amorphous Ge29Ga10Se35S26 by an ML model of a learned potential => density 3.94 g/cm³
Y8SbTe4Se3 [R-3m, no. 166] by ML-r2SCAN+rVV10 => Drude plasma frequency 3.12 eV
interface of GaAs with Al0.3125Ga0.6875As0.25P0.75, pseudomorphic on GaAs(001) by ML-HSE06 + SOC (remark: this method failed a lab check) => barrier height for electrons going from GaAs to Al0.3125Ga0.6875As0.25P0.75 0.07 eV
LiHg2BiS4 [I-42m, no. 121] by ML-DFT (r2SCAN) => optical dielectric constant 7.94
Y5Pb2Bi [I4/mcm, no. 140] by ML-DFT (r2SCAN) => estimated Eg 0.00 eV
CaIrSi2 [Cmcm], (110) surface by ML-DFT (r2SCAN) => E_surf 1.13 J m⁻²
SnSeS [P3m1, no. 156], I_Se center, in the growth regime where the defect forms most readily by ML-r2SCAN+rVV10 with HSE06 band edges (remark: further charges may be stable) => formation energy for EF in the middle of the band gap 0.70 eV
C14H6AgAs7O3 [Cm] by ML-hybrid DFT (HSE06) => estimated Eg 2.40 eV